Predictions of a model fitted to DFT

ML-r²SCAN run on Zn2NBr (Pna21) finished: shear modulus G = 24.1 GPa
ML-HSE06 + SOC run on GaAs/Ge0.9375Sn0.0625 heterojunction, pseudomorphic on InP(001) (remark: this method failed a lab check) finished: conduction-band edge of Ge0.9375Sn0.0625 above that of GaAs = -0.15 eV
ML-r2SCAN+rVV10 with HSE06 band edges run on P4/mmm FePd(101) on P63/mmc InSe(0001) (remark: this method failed a lab check) finished: electron barrier height = 0.07 eV
ML-r²SCAN run on orthorhombic HfCaO3 (100) surface (Pnma), from the bulk band edges finished: ionization potential (IP) = 6.81 eV
ML-r2SCAN+rVV10 run on monoclinic NH4Ga4Br5 (P21/c) finished: B0 = 13.9 GPa
ML-r²SCAN run on hexagonal SnAlSr (P63/mmc) finished: plasma frequency ωp = 2.09 eV
ML-RPBE run on monoclinic Pd2CoTe6 (100) surface (C2/m) finished: RPBE adsorption energy of O = 1.72 eV
ML-r²SCAN run on amorphous Ta73Mg27 oxide (remark: a learned potential made the glass) finished: zero-frequency dielectric constant = 16.8
ML-r2SCAN+rVV10 run on orthorhombic Ir3ReI24 (C222) finished: effective hole mass = 2.31 m₀
ML-r²SCAN run on a-Al2O3/BaGa interface (remark: a learned potential made the glass) finished: unrelaxed W_sep = 1.90 J/m²
ML-r²SCAN run on tetragonal Zn10MgC4N2 (P-4m2), neutral V_N, N-rich conditions finished: ΔEf = 1.46 eV
ML-HSE06 run on triclinic Mo4Sc2O15 (1-10) surface (P-1), from the bulk band edges finished: ionization potential (IP) = 9.24 eV
ML-r2SCAN with HSE06 band edges run on Cr3Si/H-terminated diamond(110) (remark: this method failed a lab check) finished: electron barrier height = 4.91 eV
ML-r²SCAN run on trigonal SnTl2F6 (P-3m1), 300 K finished: κL (isotopically pure) = 0.57 W m⁻¹ K⁻¹
ML-HSE06 run on triclinic CoSrO2F (P-1) finished: predicted band gap = 2.89 eV
ML-r²SCAN run on cubic Ag (Fm-3m), dilute-limit Au incorporation finished: impurity solution energy relative to its pure element = -0.10 eV